Estimates for ideal, clean interfaces

At the ML-predicted r²SCAN+rVV10 level, cubic AlSb(110)/cubic BP(110) shows a work of separation per unit area of 1.3 J m⁻².

At the ML-predicted r²SCAN+rVV10 level, rhombohedral Sr2NBr(10-14)/orthorhombic CsPbBr3(010) shows a work of separation per unit area of 0.9 J m⁻².

According to ML-predicted r²SCAN+rVV10, cubic BaSnO3(100)/cubic CdSe(100) has a work of separation per unit area of 1.3 J m⁻².

At the ML-predicted r²SCAN+rVV10 level, cubic YPt3(100)/tetragonal In(101) shows a work of separation per unit area of 3.3 J m⁻².